Estimated by a model fitted to DFT

When a vanadium interstitial complexed with substitutional S in diamond cubic Si is calculated with surrogate hybrid DFT (HSE06), the Eb for S_Si^× + vanadium_i^× -> (S_Si-vanadium_i)^× (energy cost of separating the pair) is 1.65 eV.
When a K–Ge defect pair (K_i–Ge_C) in C in #227 is calculated with surrogate hybrid DFT (HSE06), the Eb for Ge_C^× + K_i^• + 2 e⁻ -> (Ge_C-K_i)′ (energy cost of separating the pair) is -0.1 eV.
When a Fe–Pt defect pair (Fe_i–Pt_Ge) in α-Ge is calculated with estimated hybrid DFT (HSE06), the Eb for Fermi energy at mid-gap (energy cost of separating the pair) is 0.92 eV.
When As on In's site next to Ga on O's site in bixbyite In2O3 in Ia-3 is calculated with ML-hybrid DFT (HSE06), the Eb for As_In^•• + Ga_O^• -> (As_In-Ga_O)^••• (energy cost of separating the pair) is 1.05 eV.
We ran surrogate hybrid DFT (HSE06) on a Zr–Li defect pair (Zr_Hf–Li_Hf) in ferroelectric orthorhombic HfO2 and found that its Eb for Li_Hf′ + Zr_Hf^× -> (Li_Hf-Zr_Hf)′ (energy cost of separating the pair) is 0.1 eV.
We ran surrogate hybrid DFT (HSE06) on Li on Si's site next to Zr on Si's site in α-quartz SiO2 in P3221 and found that its Eb for Li_Si^• + Zr_Si^× -> (Li_Si-Zr_Si)^• (energy cost of separating the pair) is 1.64 eV.
When an O–B defect pair (O_S–B_Mo) in molybdenite (MoS2) in #194 is calculated with ML-predicted hybrid DFT (HSE06), the Eb for B_Mo′′ + O_S^× -> (B_Mo-O_S)′′ (energy cost of separating the pair) is 0.17 eV.
We ran ML-predicted hybrid DFT (HSE06) on an Y–Sn defect pair (Y_C–Sn_C) in 4H-SiC and found that its Eb for Sn_C^× + Y_C′ -> (Sn_C-Y_C)′ (energy cost of separating the pair) is 0.26 eV.
When a H–Li defect pair (H_i–Li_Al) in α-Al2O3 is calculated with estimated hybrid DFT (HSE06), the Eb for neutral pair from neutral constituents (energy cost of separating the pair) is 6.26 eV.
When C on O's site next to I on O's site in MgO in Fm-3m is calculated with surrogate hybrid DFT (HSE06), the Eb for C_O^•••• + I_O^• -> (C_O-I_O)^••••• (energy cost of separating the pair) is -0.34 eV.
We ran ML-predicted hybrid DFT (HSE06) on a Ga–Ge defect pair (Ga_i–Ge_Ga) in hexagonal GaN and found that its Eb for Ge_Ga^• + Ga_i^• -> (Ge_Ga-Ga_i)^•• (energy cost of separating the pair) is -0.23 eV.
When a Re–Hf defect pair (Re_Al–Hf_Al) in wurtzite AlN is calculated with surrogate hybrid DFT (HSE06), the Eb for Hf_Al^• + Re_Al^× -> (Hf_Al-Re_Al)^• (energy cost of separating the pair) is 0.44 eV.
When a Te–Ta defect pair (Te_O–Ta_Hf) in hafnon (HfSiO4) is calculated with ML-estimated hybrid DFT (HSE06), the Eb for Ta_Hf′′ + Te_O^× -> (Ta_Hf-Te_O)′′ (energy cost of separating the pair) is 1.47 eV.
When a Sc–Sc defect pair (Sc_Zr–Sc_Hf) in ordered Hf0.5Zr0.5O2 in #7 (compositionally ordered alloy) is calculated with ML-estimated hybrid DFT (HSE06), the Eb for neutral pair from neutral constituents (energy cost of separating the pair) is 0.86 eV.
When a vacancy–Hf defect pair (V_As–Hf_B) in cubic BAs is calculated with estimated hybrid DFT (HSE06), the Eb for Fermi energy at the valence band edge (energy cost of separating the pair) is 1.04 eV.
When a Na–Mg defect pair (Na_i–Mg_Ga) in zinc-blende GaAs is calculated with estimated hybrid DFT (HSE06), the Eb for Fermi energy at the valence band edge (energy cost of separating the pair) is 0.39 eV.